Estimates for ideal, clean interfaces

- Im-3m Ta(100) on Pm-3m NbRh3(111): ML-r2SCAN+rVV10 work of separation 4.86 J/m²
- AgInS<sub>2</sub>(101)/SrBi<sub>2</sub>O<sub>4</sub>(100): ML-r2SCAN+rVV10 work of separation 0.42 J/m²
- Pd(111)/BaF<sub>2</sub>(111) interface: ML-r2SCAN+rVV10 (remark: this method failed a lab check: a work of adhesion's change between two substrates) work of separation 0.65 J/m²
- LiPd(0001)/Cr<sub>3</sub>C(010): ML-r2SCAN+rVV10 work of separation 4.27 J/m²
- Al(111)/CoGa(111): ML-r2SCAN+rVV10 work of separation 4.32 J/m²
- Nb<sub>4</sub>AlC<sub>3</sub>(0001)/TiN(100): ML-r2SCAN+rVV10 work of separation 2.63 J/m²
- P4/nmm CaHI(001) on I4/mcm KInTe2(211): ML-r2SCAN+rVV10 work of separation 0.19 J/m²
- Co<sub>2</sub>Si(100)/CrSBr(001): ML-r2SCAN+rVV10 (remark: this method failed a lab check: work of separation) work of separation 0.67 J/m²
- KF(100)/TaON(100): ML-r2SCAN+rVV10 work of separation 1 J/m²
- Fm-3m Pd(111) on R-3m RbLaS2(0001): ML-r2SCAN+rVV10 (remark: this method failed a lab check: work of separation) work of separation 0.35 J/m²
- NbIr<sub>3</sub>(111)/YSi(010): ML-r2SCAN+rVV10 work of separation 3.01 J/m²
- HgCdTe<sub>2</sub>(001) [zincblende (100)]/DyNiSb(110): ML-r2SCAN+rVV10 work of separation 1.11 J/m²